Properties predicted by machine learning for materials that may not exist (not calculations).

Within ML-r²SCAN with hybrid band edges, a-Al0.8Hf0.2O0.97N0.42 deposited on monolayer tungsten diselenide (remark: a learned potential made the glass; this method failed a lab check) is found to have an electron barrier height of 1.29 eV.